Approximate values: calculated results with some random noise added.

The entry for H_i at the In$_{0.5}$Ga$_{0.5}$P/GaAs(001) heterointerface (2D concentration of 1.56×10¹⁴ atoms per cm²) records the approximate r²SCAN ΔE$_{seg}$ (In$_{0.5}$Ga$_{0.5}$P bulk → interface) as about 0.04 eV.
The predicted relative solute energy in bulk GaAs (solute in bulk Ge taken as zero) for Na as an interstitial at the interface of GaAs on Ge(001) (1.55×10¹⁴ per cm²), using approximate HSE, is about 0.18 eV.
Note that the approximate HSE three-dimensional migration energy for migration of the potassium interstitial in zinc-blende aluminium arsenide (q=+1) is about 1.19 eV.
Here the three-dimensional migration energy for migration of the fluorine interstitial in bcc tantalum metal is given by approximate r²SCAN as about 0.52 eV.
Entry for the complex formed by germanium incorporated on the silicon sublattice and the silicon vacancy in alpha-quartz silicon dioxide (P3$_2$21) (remark: Ge_Si–v_Si can rearrange into a lower defect): approximate HSE pairing energy for neutral pair from neutral constituents (positive = bound) = about 0.04 eV.
Going by approximate r²SCAN, the (1+/0) defect level above the top of the valence band for N vacancy in wurtzite GaN (P63mc) should be 2.42 eV.
In this work, the CBO (BiTeCl − GaSe) for monolayer BiTeCl stacked on monolayer GaSe at the approximate r2SCAN+rVV10 with HSE06 band edges level is -2.3 eV.
Property: bulk-to-site segregation energy; system: B for Si in plane 1 (site 1, with 2 Ti and 3 Si as neighbours) at a contact of amorphous Ti0.50Si0.50 on Si, sample 15; approximate r2SCAN (Ansatz, on VASP's structure) value: -0.95 eV.
The approximate r²SCAN data give the upper-bound migration barrier for 2D percolation within the (0 0 1) plane for migration of the Hf$_{Ga}$–V$_{Ga}$ pair in β-gallia (q=-2) (remark: r2SCAN's barrier changed by -0.35 eV from the smaller supercell to the larger, so it may not be converged in the cell's size) as 3.3 eV.
We report the approximate r2SCAN+rVV10 ideal work of separation (W$_{sep}$) for a film of orthorhombic SrH$_2$(001) on tetragonal Cu$_2$CdSiTe$_4$(001) as 1.48 J m⁻².
Going by approximate r²SCAN, the minimum segregation energy for Ti in Au at 750 K should be -0.3 eV.
Approximate r2SCAN (VASP, relaxed, force limit: 0.01) | a substitutional sulfur impurity at the amorphous-Ti$_{0.50}$Ge$_{0.50}$-on-Ge contact (sample 3, atomic plane 1, Ge site 4, first shell of 2 Ti and 3 Ge) | bulk-to-site segregation energy | about -1.66 eV
The approximate r²SCAN number for the (1-/2-) defect level above the top of the valence band of O vacancy in HfO2 (Pca21) is about 4.32 eV.
Note that the approximate r2SCAN (VASP, relaxed) bulk-to-site segregation energy for the Sn dopant occupying void site 2, surrounded by 2 Ti and 6 Si atoms, in the film of amorphous-Ti$_{0.33}$Si$_{0.67}$-on-Si contact sample 3 is 0.7 eV.
System: Al solute in W at 400 K; functional: approximate r²SCAN; minimum segregation energy: about -0.9 eV.
For the complex formed by carbon incorporated on the nitrogen sublattice and zirconium incorporated on the aluminum sublattice in w-aluminium nitride, the acceptor ionization energy (0/1-) at the approximate PBE0 level of theory is about 6.3 eV.
Note on Cmce LaOS(110) on P-62m CaAgP(0001): CBO (LaOS − CaAgP) with approximate r2SCAN+rVV10 with HSE06 band edges is 1.2 eV.
Property: migration barrier in the (0 0 1) plane; system: migration of the chromium interstitial in tetragonal stannous oxide (q=0, unpaired electrons: 2) (remark: At the lowest form or the saddle a carrier is only weakly bound, and spreads over much of the supercell; If the spin changes on the way, to 4 unpaired electrons, the barrier in r2SCAN in the smaller cell could be as low as 1.52 eV); approximate HSE value: about 2.3 eV.
